Surrogate-model predictions

hexagonal K₃Bi (0001) covered by face-centered cubic Th (111)
functional: ML-predicted r²SCAN+rVV10
remark: this method failed a lab check: work of separation
work of separation: 0.7 J/m²